# Output of a DFT surrogate

At the ML model of a dielectric-dependent hybrid+SOC level, β-Al0.75Ga1.25O3/β-AlIn0.5Ga0.5O3 on β-Al0.25Ga1.75O3(010) (remark: this method failed a lab check) shows an Ev(β-Al0.75Ga1.25O3) - Ev(β-AlIn0.5Ga0.5O3) of 0.05 eV.
According to ML-DFT (r2SCAN), As2PtO4 (space group P4/ncc, tetragonal) has an enthalpy of formation of -0.96 eV per atom.
According to ML-DD-RSH-CAM, Mg_In in SrIn2Se4 (space group Fddd, orthorhombic) (remark: further charges may be stable) has an ε(-/0) − Ev of 0.58 eV.
At the ML-r²SCAN+rVV10 level, amorphous Si0.53H0.28N0.19 (mass density 2.321 g cm⁻³) (remark: a learned potential made the glass) shows a Young's modulus (Y) of 106 GPa.
According to ML-DFT (r2SCAN), Pd as a dilute alloying solute in Zn (space group P63/mmc, hexagonal) has a dissolution energy from the elemental solute of -0.82 eV.
According to ML-r²SCAN+rVV10, the TiNbS4 bilayer (remark: this method failed a lab check) has an energy per unit area required to separate the layers of 0.349 J/m2.
At the ML-r²SCAN+rVV10 level, amorphous Hf0.71Y0.2Bi0.09OxNy (N/(N+O) = 0.24) (remark: a learned potential made the glass) shows a mass density (ρ) of 8.78 g cm⁻³.
At the ML-r²SCAN+rVV10 level, magnesium fluoride (110) grown on AlGaAs2(001) [zincblende (100)] (remark: this method failed a lab check) shows a work per unit area to separate the interface into two free surfaces of 0.32 J/m2.
According to ML-hybrid DFT (HSE06), As_i in NaAgAs2 (space group Pna21, orthorhombic) (remark: further charges may be stable) has an ε(-/0) − Ev of 0.50 eV.
At the ML-r²SCAN+rVV10 with HSE06 band edges level, a dititanium oxide (01-11) contact to calcium telluride (100) (remark: this method failed a lab check) shows a Schottky barrier Φn of 0.22 eV.
At the ML-r²SCAN+rVV10 level, CoMnSe3 (space group P-3) shows an enthalpy of formation of -0.52 eV per atom.
According to ML-DFT (r2SCAN), PbRhSb3Si3O13 (space group P63) (temperature: 300) has a lattice contribution to the thermal conductivity at room temperature (directional average, single isotope per element, r2SCAN + BTE) of 1.39 W/m-K.
At the ML-r²SCAN+rVV10 with HSE06 band edges level, the bismuth oxyiodide (001)/cesium oxide (10-14) interface shows an Ev(BiOI) - Ev(Cs2O) of -1.96 eV.
According to ML-r²SCAN+rVV10 with HSE06 band edges, the copper aluminum ditelluride (110)/beryllium telluride (110) interface has an Ev(CuAlTe2) - Ev(BeTe) of 0.21 eV.
According to ML-DFT (r2SCAN), a Ru3Pt/amorphous silica stack (remark: a learned potential made the glass; this method failed a lab check) has an effective work function of 4.64 eV.
According to ML-DFT (r2SCAN), the orthorhombic SmCoO3 (001) surface (remark: 4f levels left out) has a VBM depth below vacuum of 5.33 eV.